Predictions of a model fitted to DFT for materials that may not exist

We ran ML-r²SCAN+rVV10 on a Pd(111) coating on NbC(110) (remark: this method failed a lab check) and found that its interface separation energy is 4.3 J/m^2.

When Au(001) on SrO(110) (rock salt structure) is calculated with ML-r²SCAN+rVV10 (remark: this method failed a lab check), the interface separation energy is 1.3 J/m^2.

When an Al(111) coating on Al-ended Ta2AlC(0001) is calculated with ML-r²SCAN+rVV10 (remark: this method failed a lab check), the interface separation energy is 2.5 J/m^2.

We ran ML-r²SCAN+rVV10 on a Zn(0001) coating on GaPO4(01−12) (remark: this method failed a lab check) and found that its interface separation energy is 0.5 J/m^2.

When Tl(0001) on Al-ended Ti2AlN(0001) (211 MAX structure) is calculated with ML-r²SCAN+rVV10 (remark: this method failed a lab check), the interface separation energy is 1.3 J/m^2.

When a TiN(001) coating on Al2SiO5(001) is calculated with ML-r²SCAN+rVV10 (remark: this method failed a lab check), the interface separation energy is 1.1 J/m^2.

We ran ML-r²SCAN+rVV10 on a Pt(001) coating on Pd2Si(0001) (remark: this method failed a lab check) and found that its interface separation energy is 3.8 J/m^2.

We ran ML-r²SCAN+rVV10 on a CoAl(110) coating on BiOCl(001) (remark: this method failed a lab check) and found that its interface separation energy is 0.4 J/m^2.